Compound, Symmetry, System, Method, Formation energy [eV]
MoBiO4, Pnna, "V_Bi (q = 0), Bi-rich", ML-r2SCAN+rVV10, 0.99
TaCu5O6, C2/m, "V_Ta (q = 0), Ta-rich", ML-r2SCAN+U, 10.19
Fe4MgO7, P6_3/m, "V_O (q = 0), O-rich", ML-r2SCAN+U, 3.94
Ga2NiPr, Cmmm, "V_Ni (q = 0), Ni-rich", ML-r²SCAN, 1.34
RhSc, P4, "V_Sc (q = 0), Sc-rich", ML-r²SCAN, 3.42
eta-Al2NiTi3O, -, "V_Al (q = 0), Al-rich", ML-r²SCAN, 3.22
AlWZr, P4/nmm, "V_Zr (q = 0), Zr-rich", ML-r²SCAN, 3.81
AlAu3O2, R-3m, "V_Al (q = 0), Al-rich", ML-r²SCAN, 8.44
La4GeSbSe2, P2/m, "V_Ge (q = 0), Ge-rich", ML-r²SCAN, 2.67
Ta7Ba14Ge3N25, C2/c, "V_N (q = 0), N-rich", ML-r²SCAN, 2.03
CePS4, I41/acd, "neutral S vacancy, S-rich", ML-r2SCAN+rVV10, 1.56
ScGa3O6, R-3, "V_O (q = 0), O-rich", ML-r²SCAN, 5.28